Within ML-r2SCAN meta-GGA, KRhPtAs2 (P4/nmm, No. 129) is found to have a B_0 of 73 GPa. amorphous As57P26Zr17 oxide was studied in ML-r2SCAN meta-GGA (remark: a learned potential made the glass), where its ε_s equals 8.7. the AlGaSb (Al fraction 0.4375)/HgMgSe (Hg fraction 0.4375) heterojunction, pseudomorphic on Zn0.9375Mg0.0625Te(110) was studied in ML-HSE06 + SOC (remark: this method failed a lab check), where its VBO (Al0.4375Ga0.5625Sb relative to Hg0.4375Mg0.5625Se) equals 1.44 eV. SnS2 monolayer supported on Y (0001) was studied in ML-r²SCAN+rVV10 with HSE06 band edges (remark: this method failed a lab check), where its φ_Bn equals 0.74 eV. a (110)-oriented ZnSnP2 surface (I-42d, No. 122) (from the bulk band edges) was studied in ML-r2SCAN meta-GGA, where its ionisation energy equals 5.34 eV. The (100) surface of Ra2ZrS4 (I4/mmm) was studied in ML-r2SCAN meta-GGA, where its ionisation energy equals 4.82 eV. Mo3Ir2Pd (P4/mmm, No. 123) was studied in ML-r2SCAN meta-GGA, where its B_0 equals 299 GPa. Within ML-r2SCAN meta-GGA, Ru3Mo on amorphous HfO2 (remark: a learned potential made the glass; this method failed a lab check) is found to have an effective work function of 4.25 eV. La2Pt7Ga12 (P-6, No. 174) was studied in ML-r2SCAN meta-GGA, where its shear modulus equals 40.6 GPa. Within ML-r2SCAN meta-GGA, amorphous SiO2/HfO2 with an oxide layer of 75% Ag and 25% Nb (remark: a learned potential made the glass; this method failed a lab check; the HfO2 is largely crystalline) is found to have a threshold voltage shift ΔV_th of -0.860 V. Within ML-r²SCAN+rVV10, KRbTaSCl5 (C2/c) is found to have an electron effective mass of 3.8 m₀. a (0001)-oriented LaGaTeO6 surface (P312, No. 149) (from the bulk band edges) was studied in ML-r2SCAN meta-GGA, where its ionisation energy equals 4.98 eV. SrBi2O4 (100) (C2/m)/Bi4Ge3O12 (110) (I-43d) was studied in ML-r²SCAN+rVV10 with HSE06 band edges, where its VBO (SrBi2O4 relative to Bi4Ge3O12) equals 0.73 eV. Within ML-r2SCAN meta-GGA, a neutral Hf-site vacancy in ScHf2Mg5 (I4/mmm, No. 139) (hafnium chemical potential at its upper limit) is found to have a ΔE_f of 1.64 eV. Ni2P on InAlAs2(001) was studied in ML-r2SCAN meta-GGA, where its interfacial energy σ equals 0.92 J/m2. Within ML-r²SCAN with hybrid band edges, amorphous Hf0.5Zr0.5O1.45N0.36 on Ga2AsP (remark: a learned potential made the glass; this method failed a lab check) is found to have a CBO (Hf0.5Zr0.5O1.45N0.36 relative to Ga2AsP) of 0.89 eV. YB12 deposited on β-Ga2O3 (001) was studied in ML-r²SCAN with HSE06 band edges (remark: this method failed a lab check), where its φ_Bn equals 0.12 eV. The copper–titanium anti-site defect pair in CaCu3Ti4O12 (Im-3, No. 204) (charge: 0) was studied in ML-r2SCAN meta-GGA, where its ΔE for site exchange of a nearby atom pair equals 1.32 eV. The (111) surface of ScNb2GeAs8C7 (P2/m) was studied in ML-RPBE, where its E_ads(N) from RPBE equals 0.49 eV. Within ML-r2SCAN meta-GGA, VRuIrGa (F-43m, No. 216) is found to have a plasma energy of 2.56 eV. Within ML-r²SCAN+rVV10, CuZn(110) on TaC(110) (rock salt structure) (remark: this method failed a lab check) is found to have a work of separation (WoS) of 3.44 J/m2. Within ML-r2SCAN meta-GGA, CsBa3Si4 (Pmmn) is found to have an intrinsic resistivity at 300 K of 107 μΩ cm. Within ML-HSE06 + SOC, the AlGaAs (Al fraction 0.25)/Al0.3125Ga0.6875Sb0.25P0.75 heterojunction, pseudomorphic on AlP0.9375Sb0.0625(001) (remark: this method failed a lab check) is found to have a VBO (Al0.25Ga0.75As relative to Al0.3125Ga0.6875Sb0.25P0.75) of 0.05 eV. The lanthanum–antimony anti-site defect pair in LaSbTe3 (R3m, No. 160) (charge: 0) was studied in ML-r²SCAN+rVV10, where its ΔE for site exchange of a nearby atom pair equals -0.02 eV. Cmcm ScGe(010) on P-3m1 HfS2(0001) was studied in ML-r²SCAN+rVV10 with HSE06 band edges (remark: this method failed a lab check), where its φ_Bn equals 0.24 eV. In(101) on BaWO4(101) (scheelite structure) was studied in ML-r²SCAN+rVV10 (remark: this method failed a lab check), where its work of separation (WoS) equals 0.40 J/m2. Within ML-r2SCAN meta-GGA, FeCo2As2P (Pmmm) is found to have a heat of formation of -0.21 eV per atom. Within ML-HSE06 hybrid DFT, Ba3InRuO6 (R-3c, No. 167) is found to have a predicted band-gap energy of 1.88 eV. Within ML-r²SCAN and HSE06, KBaB5O9 (P21/c) is found to have an electronic dielectric constant of 2.50. Cd-doped Cu at 650 K was studied in ML-r2SCAN meta-GGA, where its grain-boundary segregation free energy ΔG_seg equals -0.50 eV. Within ML-r2SCAN meta-GGA, the (112) surface of Eu2SiO3Cl2 (I4/m) is found to have an ionisation energy of 2.66 eV. Within ML-r2SCAN meta-GGA, a (100)-oriented Rb2KNbS4 surface (Imm2, No. 44) is found to have a γ_surf of 0.22 J/m2.